Estimates, from a fitted model

# ML-estimated Debye temperature [K]; ML-estimated enthalpy of formation [eV/atom]
SrAl0.75Ca0.25Ge | 280, -0.59
SiTe3Fe | 190, -0.23
Cs0.71Rb0.29GaS2 | 190, -1.29
SmCoN2 (Cmmm, no. 65) | 420, -0.93
Cs2InPd2 | 120, -0.27
Ga0.7Ni0.3Co | 380, -0.31
Zr5SiSn3 (P63/mcm, no. 193) | 340, -0.83
F14.28Nb6.12Ru5.7Ge3.9 | 300, -1.86